Estimated by a model fitted to DFT

Formula  Case  Method  E_b (Na_{Ga}^-1 + Zn_{Ga}^-1 ⇌ (Na_{Ga}-Zn_{Ga})^-2, energy released on pairing) [eV]
cubic gallium monophosphide  zinc substitutional on gallium adjacent to a sodium substitutional on gallium  ML-predicted HSE06  -0.11